# Properties predicted by machine learning (not simulated directly)

When V$_{O}^{×}$ in lithium rhenium oxide (LiReO$_{4}$) in I4$_{1}$/a (O-rich limit) is calculated with ML-r²SCAN+rVV10, the E$_{form}$ is 4.12 eV.
We ran ML-r²SCAN on yttrium molybdenum germanide (YMoGe) in P3m1 and found that its plasma energy ħω_p is 3.16 eV.
When 2L-NbFeTe$_{4}$ is calculated with ML-r²SCAN+rVV10 (remark: this method failed a lab check), the ideal work of separation is 0.365 J m-2.
We ran ML-r²SCAN+rVV10 with HSE06 band edges on iridium(111) on a rock salt-type lithium chloride (110) substrate and found that its n-SBH is 4.38 eV.
When a neutral Sr vacancy in SrSn3O4 in Pm-3n (Sr-rich) is calculated with ML-r²SCAN, the E$_{form}$ is 5.84 eV.
We ran ML-HSE on cesium mercury vanadium oxide (CsHgVO$_{4}$) in P$\bar{4}$2$_{1}$m and found that its predicted E$_{g}$ is 3.94 eV.
When rhodium(001) on a molybdenum disilicide-type molybdenum disilicide (101) substrate is calculated with ML-r²SCAN+rVV10 (remark: this method failed a lab check), the work of separation W$_{sep}$ is 5.10 J m-2.
We ran an ML model of a dielectric-dependent hybrid with spin–orbit coupling on the silver tantalate/Ba$_{0.5}$Pb$_{0.5}$Sn$_{0.25}$Ti$_{0.75}$O$_{3}$ heterojunction on KTaO$_{3}$(001) (remark: this method failed a lab check) and found that its E$_{c}$(Ba$_{0.5}$Pb$_{0.5}$Sn$_{0.25}$Ti$_{0.75}$O$_{3}$) - E$_{c}$(AgTaO$_{3}$) is -0.34 eV.